Properties predicted by machine learning for real and hypothetical materials (not simulated directly):

crystal & space group & case & functional & occupied surface-state energy relative to the VBM [eV] \\
\hline
Ca1 O8 P2 Pb1(311) slab & C2/c & - & ML-DFT-r2SCAN & 0.419 \\
Ba1 S3 Sn1(110) slab & I4mm & - & ML-DFT-r2SCAN & 0.260 \\
AsMnTiO5 & C2/c & (100) surface & ML-r²SCAN+U & 0.195 \\
Ca4Ti3O10 & I4/mmm & (001) surface & ML-DFT-r2SCAN & 0.179 \\
Cu1 O4 S1(110) slab & C2/c & - & ML-DFT-r2SCAN & 0.210 \\
Ba1 Ca4 O5(31-2) slab & C2/m & - & ML-DFT-r2SCAN & 0.143 \\
Rb2Cu3O4 & R-3m & (10-14) surface & ML-r²SCAN+U & 0.178 \\
Mg2Ga2O5 & C2/m & (100) surface & ML-DFT-r2SCAN & 0.225 \\
Ni1 O3 Sr1(11-20) slab & P63mc & - & ML-r²SCAN+U & 0.61 \\
K1 O3 V1(120) slab & Pbcm & - & ML-DFT-r2SCAN & 0.59 \\
O4 Ru1 Y1(010) slab & P21/c & - & ML-DFT-r2SCAN & 0.372 \\
Mn(OK)Cl & Pnma & (100) surface & ML-r²SCAN+U+rVV10 & 0.269 \\